Surrogate-model predictions

Within surrogate r2SCAN+rVV10, a film of Dy(10$\bar{1}$0) on VB$_2$(10$\bar{1}$1) is found to have a W$_{sep}$ of 3.4 J/m^2.
a film of NbAs(001) on PbSe(100) was studied in surrogate r2SCAN+rVV10 (remark: this method failed a lab check: work of separation), where its W$_{sep}$ equals 2.55 J/m^2.